Estimated by a model fitted to DFT

Calculations on P63/mmc Ti2AlN(0001) on Im-3 IrSb3(110) with ML-estimated r²SCAN+rVV10 (remark: this method failed a lab check: work of separation) yield a work of separation W_sep of 3.39 J/m2.
With ML-estimated r²SCAN+rVV10, we obtain for P4/mmm NbIr(100) on Cmcm ZrSi2(021) a work of separation W_sep of 4.43 J/m2.
With ML-estimated r²SCAN+rVV10, we obtain for a Chevrel-phase Mo3Te4 (10-11)/tetragonal PdHg (101) junction a work of separation W_sep of 1.11 J/m2.
With ML-estimated r²SCAN+rVV10, we obtain for a K2NiF4-type Ba2ZrS4 (001)/cubic Rb2TeCl6 (100) junction a work of separation W_sep of 0.26 J/m2.
Calculations on I41/a SrMoO4(001) on Pna21 ZnGeN2(010) with ML-estimated r²SCAN+rVV10 yield a work of separation W_sep of 1.62 J/m2.
With ML-estimated r²SCAN+rVV10, we obtain for a cubic AlAs (110)/cubic CsCl (110) junction a work of separation W_sep of 0.39 J/m2.
With ML-estimated r²SCAN+rVV10, we obtain for a cubic LaRh2 (111)/orthorhombic Ti6Ge5 (110) junction a work of separation W_sep of 3.12 J/m2.
With ML-estimated r²SCAN+rVV10, we obtain for a face-centered cubic Pd (111)/β-DyH2 (111) junction a work of separation W_sep of 3.32 J/m2.
Calculations on a hexagonal Si3N4 (11-20)/TiO2 (100) (P42/mnm) junction with ML-estimated r²SCAN+rVV10 yield a work of separation W_sep of 1.96 J/m2.
With ML-estimated r²SCAN+rVV10, we obtain for the Cu (111)/Hf-terminated SrHfO3 (010) interface (remark: this method failed a lab check: a work of adhesion's change between two substrates) a work of separation W_sep of 1.18 J/m2.
Calculations on a tetragonal FeNi (001)/rhombohedral AlF3 (01-12) junction with ML-estimated r²SCAN+rVV10 (remark: this method failed a lab check: work of separation) yield a work of separation W_sep of 0.7 J/m2.
Calculations on R-3m HgIn(10-14) on R3m NiS(10-11) with ML-estimated r²SCAN+rVV10 yield a work of separation W_sep of 1.52 J/m2.
With ML-estimated r²SCAN+rVV10, we obtain for P6/mmm YCu5(0001) on P4/nmm BaHCl(001) (remark: this method failed a lab check: work of separation) a work of separation W_sep of 0.66 J/m2.
With ML-estimated r²SCAN+rVV10, we obtain for a CsCl-type TbMg (100)/normal spinel MgIn2S4 (100) junction (remark: this method failed a lab check: work of separation) a work of separation W_sep of 3.53 J/m2.
Calculations on a cubic TaIr3 (100)/cubic RhSi (100) junction with ML-estimated r²SCAN+rVV10 yield a work of separation W_sep of 4.16 J/m2.
With ML-estimated r²SCAN+rVV10, we obtain for a hexagonal V2AlC (0001)/orthorhombic Y3TaO7 (110) junction (remark: this method failed a lab check: work of separation) a work of separation W_sep of 2.61 J/m2.
Calculations on a hexagonal SrPd5 (10-10)/AlB2-type YbSi2 (11-21) junction with ML-estimated r²SCAN+rVV10 yield a work of separation W_sep of 4.3 J/m2.
With ML-estimated r²SCAN+rVV10, we obtain for Pm-3m HoMg(110) on I-42d CuGaS2(103) (remark: this method failed a lab check: work of separation) a work of separation W_sep of 2.47 J/m2.
Calculations on Pm-3m Ca3BiN(100) on Fm-3m LuN(100) with ML-estimated r²SCAN+rVV10 yield a work of separation W_sep of 1.09 J/m2.
Calculations on a B1 CdO (100)/orthorhombic K2S3 (010) junction with ML-estimated r²SCAN+rVV10 yield a work of separation W_sep of 0.58 J/m2.
Calculations on an orthorhombic AlGaN2 (010) [wurtzite (10-10)]/orthorhombic BaI2 (001) junction with ML-estimated r²SCAN+rVV10 yield a work of separation W_sep of 0.69 J/m2.
With ML-estimated r²SCAN+rVV10, we obtain for a tetragonal TaP (101)/cubic TbHg (110) junction a work of separation W_sep of 2.71 J/m2.
Calculations on an orthorhombic CaZrO3 (001)/tetragonal CuGaS2 (101) junction with ML-estimated r²SCAN+rVV10 yield a work of separation W_sep of 1.14 J/m2.
Calculations on a TaN (10-11) (P-6m2)/Cu3Au-type HfIr3 (100) junction with ML-estimated r²SCAN+rVV10 yield a work of separation W_sep of 5.44 J/m2.